Learned estimates of DFT results for known or invented materials (not simulated directly):

Formula & Space group & System & Functional & Impurity solution energy relative to its pure element [eV] \\
\hline
palladium & Fm$\bar{3}$m & dilute Cu impurity & ML-DFT (r2SCAN) & -0.2 \\